Provenance: each value below was estimated by a machine-learned model emulating the named method, and none was calculated or measured. Some random noise has been added.

For the dopant segregation energy (positive if the dopant prefers the semiconductor interior to every interface site) for a substitutional C atom at the plane of contact between Al (fcc) and Si(110) (remark: an idealized interface), the estimated r2SCAN value is -1.2 eV.
Within estimated HSE06, the pair binding energy (energy of the isolated neutral defects minus that of the neutral pair) for Se on a host lattice site with interstitial vanadium as its nearest neighbour in germanium comes to 1.4 eV.
Estimated HSE06 predicts the association energy (energy released on pairing, with all species neutral) for a defect pair in SiGe (F-43m) with the Ag_Si substitutional defect next to one O atom in an interstitial position to be 0.3 eV.
For reference, the estimated r2SCAN segregation energy (negative when the best interface site is more stable than a site inside the semiconductor) for a single S interstitial in the interfacial region of K/Si(111) (remark: an idealized interface) is -4.9 eV.
The estimated r2SCAN functional places the bulk-to-interface segregation energy for the Sc interstitial in the interfacial region of Ta2Si (CuAl2 type)/Si(001) (remark: an idealized interface) at -1.51 eV.
If estimated HSE06 is used for the nearest-neighbour configuration of Na substituting for Si and the H interstitial in silicon, the resulting neutral complex binding energy is about 2.7 eV.
For an interstitial Co atom at the interface that Si(001) forms with Sc2Pt (remark: an idealized interface), estimated r2SCAN gives the minimum segregation energy (interface minus semiconductor interior, at the most favourable site) as about -2.0 eV.
Turning to substitutional Sn on the Ge site at the plane of contact between ScRu (relaxed from COD 1523180) and Ge(001) (remark: an idealized interface), the estimated r2SCAN segregation energy (final minus initial energy as the dopant leaves the semiconductor interior for the best interface site) amounts to about -0.5 eV.
Estimated HSE06 predicts the total binding energy (neutral cluster relative to all its separate neutral parts, positive if bound) for a complex of one vacancy and one Sb and three Zn on adjoining lattice sites in Si (Fd-3m) to be 7.6 eV.
The estimated HSE06 functional places the total binding energy (neutral cluster relative to all its separate neutral parts, positive if bound) for a vacancy decorated with three As and one S on adjacent substitutional sites in Si at about 8.1 eV.
